Estimates for ideal, clean interfaces

{"compound": "rhombohedral LaAlO3(01-12)/ZnGa2S4(100) interface", "method": "ML-estimated r2SCAN+rVV10", "interfacial work of separation [J/m2]": 0.55}
{"compound": "P-3m1 MgBr2(0001) on Pmc21 AlInN2(010) [wurtzite (10-10)]", "method": "ML-estimated r2SCAN+rVV10", "interfacial work of separation [J/m2]": 0.34}
{"compound": "Cu3VSe4(100)/GaAs(100) interface", "method": "ML-estimated r2SCAN+rVV10", "interfacial work of separation [J/m2]": 1.02}
{"compound": "ScPtSb(100)/YNiSb(100) interface", "method": "ML-estimated r2SCAN+rVV10", "interfacial work of separation [J/m2]": 2.25}
{"compound": "Pmmn Ag3Sn(001) on Cmc21 Si2N2O(010)", "method": "ML-estimated r2SCAN+rVV10", "remark": "this method failed a lab check: work of separation", "interfacial work of separation [J/m2]": 1.28}
{"compound": "P63/mmc ZrNi3(10-10) on R-3 CrBr3(0001)", "method": "ML-estimated r2SCAN+rVV10", "remark": "this method failed a lab check: work of separation", "interfacial work of separation [J/m2]": 0.67}
{"compound": "Pm-3m TiRe(100) on Fm-3m Mg2Si(110)", "method": "ML-estimated r2SCAN+rVV10", "remark": "this method failed a lab check: work of separation", "interfacial work of separation [J/m2]": 3.08}
{"compound": "ThNi2(0001)/V2GaC(0001) interface", "method": "ML-estimated r2SCAN+rVV10", "interfacial work of separation [J/m2]": 5.15}
{"compound": "Pm-3m Ni3Si(110) on Cmcm NiB(110)", "method": "ML-estimated r2SCAN+rVV10", "interfacial work of separation [J/m2]": 4.99}
{"compound": "monoclinic MoO2(100)/CuAl2(110) interface", "method": "ML-estimated r2SCAN+rVV10", "interfacial work of separation [J/m2]": 2.16}
{"compound": "LiZn(100)/FeNi3(111) interface", "method": "ML-estimated r2SCAN+rVV10", "interfacial work of separation [J/m2]": 2.8}
{"compound": "In(001)/SrPd5(10-10) interface", "method": "ML-estimated r2SCAN+rVV10", "interfacial work of separation [J/m2]": 3.41}
{"compound": "AuSn(10-11)/Ca4P2O(001) interface", "method": "ML-estimated r2SCAN+rVV10", "remark": "this method failed a lab check: work of separation", "interfacial work of separation [J/m2]": 1.4}
{"compound": "B-terminated NbB2(0001) (aluminium diboride structure)–Nb(110) interface", "method": "ML-estimated r2SCAN+rVV10", "remark": "this method has passed no lab check, and failed one on pairs that react", "interfacial work of separation [J/m2]": 6.19}
{"compound": "ZnSnSb2(110)/MgSe2(110) interface", "method": "ML-estimated r2SCAN+rVV10", "interfacial work of separation [J/m2]": 0.85}
{"compound": "HfC(100)/Zr3GeO8(001) interface", "method": "ML-estimated r2SCAN+rVV10", "remark": "this method failed a lab check: work of separation", "interfacial work of separation [J/m2]": 1.84}
{"compound": "NbN(001) (rock salt structure)–Ir(001) interface", "method": "ML-estimated r2SCAN+rVV10", "remark": "this method has passed no lab check, and failed one on pairs that react", "interfacial work of separation [J/m2]": 4.18}
{"compound": "LaGa2(10-12)/BaZnF4(010) interface", "method": "ML-estimated r2SCAN+rVV10", "remark": "this method failed a lab check: work of separation", "interfacial work of separation [J/m2]": 0.73}
{"compound": "HoRh(110)/CoPt(001) interface", "method": "ML-estimated r2SCAN+rVV10", "interfacial work of separation [J/m2]": 3.98}
{"compound": "P63/mmc Ti2GaN(0001) on P42/mnm CoGa3(001)", "method": "ML-estimated r2SCAN+rVV10", "interfacial work of separation [J/m2]": 4.06}
{"compound": "NdAlO3(10-11)/La4Ti3O12(01-12) interface", "method": "ML-estimated r2SCAN+rVV10", "interfacial work of separation [J/m2]": 2.33}
{"compound": "HfIr3(100)/CuS(0001) interface", "method": "ML-estimated r2SCAN+rVV10", "interfacial work of separation [J/m2]": 3.25}
{"compound": "Pmc21 AlInN2(100) [wurtzite (11-20)] on I-42d CuBSe2(101)", "method": "ML-estimated r2SCAN+rVV10", "interfacial work of separation [J/m2]": 1.42}
{"compound": "MnTe(0001)/CaZn2P2(0001) interface", "method": "ML-estimated r2SCAN+rVV10", "interfacial work of separation [J/m2]": 0.46}
{"compound": "MgPSe3(0001)/Rb2Se(111) interface", "method": "ML-estimated r2SCAN+rVV10", "interfacial work of separation [J/m2]": 0.21}
{"compound": "TiAl(101)/Se(10-10) interface", "method": "ML-estimated r2SCAN+rVV10", "remark": "this method failed a lab check: work of separation", "interfacial work of separation [J/m2]": 3.04}
{"compound": "AlInN2(010) [wurtzite (10-10)]/SiC(110) (F-43m) interface", "method": "ML-estimated r2SCAN+rVV10", "interfacial work of separation [J/m2]": 2.41}
{"compound": "MoC(10-10)/PdGa(110) interface", "method": "ML-estimated r2SCAN+rVV10", "interfacial work of separation [J/m2]": 2.92}
{"compound": "PdGa(110)/Cr3C2(100) interface", "method": "ML-estimated r2SCAN+rVV10", "interfacial work of separation [J/m2]": 3.29}
{"compound": "Pm-3m LaZn(110) on I-42m NiSi3P4(102)", "method": "ML-estimated r2SCAN+rVV10", "remark": "this method failed a lab check: work of separation", "interfacial work of separation [J/m2]": 2.28}
{"compound": "Ag3Sn(001)/RbTbSe2(10-14) interface", "method": "ML-estimated r2SCAN+rVV10", "remark": "this method failed a lab check: work of separation", "interfacial work of separation [J/m2]": 0.55}
{"compound": "K2SO4(001)/LaTaO4(001) interface", "method": "ML-estimated r2SCAN+rVV10", "interfacial work of separation [J/m2]": 0.85}